Rough figures, taken from calculations and perturbed at random

Calculations on Si in interstitial configuration in the +2 charge state in SnO (tetragonal) with approximate r2SCAN (remark: r2SCAN's barrier changed by +0.76 eV from the smaller supercell to the larger, so it may not be converged in the cell's size; The r2SCAN search in 216 sites also met a path whose top is at only about 1.3 eV) yield an energy barrier for diffusion (excluding formation) (within the (0 0 1) plane) of 1.9 eV. With approximate r2SCAN, we obtain for titanium migration by the interstitial mechanism in LaAlO3 (space group R-3c) (rhombohedral, charge +4) (remark: In r2SCAN a form with the displaced host atom further from the guest, or the host further rearranged, lies up to 0.3 eV below the lowest compact form) a migration barrier (in all three dimensions) of 2.42 eV.